Surrogate-model predictions

estimated r2SCAN gives interstitially diffusing Nb with charge +5 in SnO2 (rutile) a long-range migration barrier of 1.11 eV.

ML-r2SCAN predicts that F_As bound to a nearest-neighbour As vacancy [+3] in zinc-blende AlAs has a migration barrier of 2.34 eV.

estimated HSE gives interstitial vanadium diffusion in hexagonal aluminum nitride (AlN) (P6$_{3}$mc) (wurtzite, 1+ charge state) a migration barrier of 2.42 eV.

ML-predicted r2SCAN gives Mg migration by the interstitial mechanism in Al2O3 (R-3c) (corundum, charge 0) a migration energy of 1.88 eV.

estimated r2SCAN gives vacancy-mediated In_Hf (V_Hf partner) carrying total charge -5 in HfO2 (Pca21) (polar orthorhombic) a migration energy of 2.41 eV.

surrogate r2SCAN predicts that interstitial In diffusion in SiC (F-43m) (3C, charge +3) has a kinetic barrier to long-range diffusion of 3.3 eV.

ML-HSE06 predicts that the interstitial H atom with charge -1 in BAs (zinc-blende) has an activation energy for migration of 0.98 eV.

ML-estimated r2SCAN gives Be interstitial, q = +2 in orthorhombic YF3 a migration enthalpy of 0.97 eV.